Estimates, from a fitted model

Each compound, then its ML-estimated enthalpy of formation [eV/atom]
BaMoF6 = -3.27
AgFe(SO4)2 = -1.44
Se0.85O0.15 = -0.14
Dy(VS2)4 = -1.34
CuSbO0.495S5.005H4 = -0.28
GdAl3 = -0.45
Sn11Se4 = -0.25
MnS3 = -0.58
RbN = -0.13
O60Tl4 = 0.03
NbSe1.85S0.15 = -0.99
CoGe2 = -0.14
RuTaO4 = -2.19
Tl5Se3 = -0.32
MgRu6O13 = -1.27
Gd3Au4 = -0.84
Ru2S5 = -0.63
CoCu3 = 0.07
Sc5Tl3 = -0.46
MgHgI2Br = -0.99
Rb27ScO8 = -0.76
Cr2Se2.1Te0.9 = -0.62
TbN2 (I4/mmm) = -1.10
Cu5As2N12 = 0.58
SbH3S3 = -0.19
NbBr3 = -1.12
CoCl3 = -0.87
MoC = -0.19
Au3AsSe4 (I-42m) = -0.01
InO = -1.59
CdRuS3 = -0.55
Zr5O2 = -1.74